These calculated values have been blurred a little, so none is exact

crystal  symmetry  case  theory  remark  result
4H-SiC  -  aluminum incorporated on the silicon sublattice complexed with chlorine incorporated on the carbon sublattice (AlSi–ClC)  approximate HSE06 hybrid DFT  -  (0/1-) level relative to the valence band maximum 2.53 eV
monoclinic HfO$_{2}$  -  magnesium incorporated on the hafnium sublattice complexed with magnesium incorporated on the hafnium sublattice (MgHf–MgHf)  approximate HSE06 hybrid DFT  the host may rearrange around Mg_Hf–Mg_Hf(-1)  (1-/2-) level relative to the valence band maximum 1.13 eV
β-Ga$_{2}$O$_{3}$  C2/m  iron incorporated on the gallium sublattice complexed with germanium incorporated on the gallium sublattice (FeGa–GeGa)  approximate HSE06 hybrid DFT  -  association energy (positive = bound) for Fe$_{Ga}^{0}$ + Ge$_{Ga}^{1+}$ → (Fe$_{Ga}$-Ge$_{Ga}$)$^{1+}$ 0 eV